Approximate values from a learned model:

a-(TeO2)0.919(Ta2O5)0.081; ML-r2SCAN with HSE06's shift (remark: a learned potential made the glass; this method failed a lab check); predicted Tauc gap: 3.6 eV